Values estimated by a neural network for known or invented materials

hexagonal Ta$_2$GaC(0001)/chalcopyrite MgGeP$_2$(110) contact
functional: ML-r2SCAN+rVV10 with HSE06 band edges
remark: this method failed a lab check
electron barrier height: 0.7 eV

tetragonal TaO$_2$(100)/orthorhombic AlTaO$_4$(010) contact
functional: ML-r2SCAN+rVV10 with HSE06 band edges
remark: this method failed a lab check
electron barrier height: 0.6 eV